Output of a DFT surrogate for real and hypothetical materials (not first-principles results).

When Na3LaU2N6 (space group C2/m) is calculated with ML-r2SCAN shifted to the HSE06 gap, the direct absorption at 589 nm is 0 per μm.

We ran ML-r2SCAN+rVV10 shifted to the HSE06 gap on Cs₂LiRhF₆ (space group P3̄m1) and found that its direct absorption at 589 nm is 0 per μm.